Machine-learning estimates, not calculations

compound  theory  remark  work of separation W_sep [J m⁻²]
P-3m1 MgBr2(0001) on I-42d CuGaSe2(101)  ML-predicted r2SCAN+rVV10  -  0.15
Pbam Pb3O4(100) on P-3m1 Cs2PtC2(11-20)  ML-predicted r2SCAN+rVV10  -  0.92
I4/mcm CuAl2(101) on P21/c Ca3WO6(10-1)  ML-predicted r2SCAN+rVV10  this method failed a lab check: work of separation  1.62
Fm-3m HfC(100) on Fm-3m Li2Te(111)  ML-predicted r2SCAN+rVV10  this method failed a lab check: work of separation  0.54